| Compound | Functional | Remark | Work of separation [J/m^2] |
|---|---|---|---|
| F-43m AlSb(110) on Fddd TiGe2(010) | ML-r2SCAN+rVV10 | this method failed a lab check | 1.33 |
| Ni₃S₂(101̄1) (R32)/Si₃N₄(101̄0) (P6₃/m) | ML-r2SCAN+rVV10 | this method failed a lab check | 1.50 |